These calculated values have been blurred a little, so none is exact

[approximate HSE06] diamond-cubic Ge [Fd-3m], complex of As replacing a Ge atom and C at a Ge site: binding energy for all-neutral constituents = -0.14 eV
[approximate HSE06] zinc-blende GaAs, complex of C in place of one As atom and substitutional Se on the As sublattice: binding energy (Fermi level at the conduction band's bottom) = 0.3 eV
[approximate HSE06] diamond cubic Si [Fd-3m], C_i-H_i pair: E_B (neutral) = 3.19 eV
[approximate HSE06] α-Al2O3 [R-3c], C replacing an Al atom paired with Si in place of one Al atom (remark: C_Al–Si_Al(-4) can rearrange into a lower defect; C_Al–Si_Al(-4) has rearranged away from the named sites; the host may rearrange around C_Al–Si_Al(-4); C_Al–Si_Al(-4) may not be converged; the host may rearrange around C_Al(-3)): charge-conserving binding energy for C_Al(-3) + Si_Al(-1) → C_Al–Si_Al(-4) = 2.72 eV
[approximate HSE06] cubic Y2O3 [Ia-3], Ge_Y-O_i complex (remark: Ge_Y–O_i(-1) is lower with its parts further apart): binding energy (positive if they attract) (Fermi level at mid-gap) = 0.47 eV
[approximate HSE06] Si2N2O [Cmc21], nearest-neighbor pair of an O vacancy and a vacancy on the O site: complex binding energy for total charge 0 = 0.09 eV
[approximate HSE06] bixbyite In2O3, Mg-on-In substitution and substitutional N on the O site side by side: pair binding energy (Mg_In(-1) + N_O(0) → Mg_In–N_O(-1)) = 0.2 eV
[approximate HSE06] hexagonal La2O3 [P-3m1], substitutional Si on the La site in the first coordination shell of the Y-on-La substitution: binding energy for all-neutral constituents = -0.21 eV